Properties predicted by machine learning (not calculations)

| compound | space group | method | E_f [eV per atom] |
|---|---|---|---|
| Ca3BaIr2 | R-3m | ML-r2SCAN meta-GGA | -0.19 |